| crystal | method | γ_int [J/m^2] |
|---|---|---|
| V3Sn on diamond(001) | ML-DFT-r2SCAN | 3.39 |
| YGe contact to InP(100) | ML-DFT-r2SCAN | -0.49 |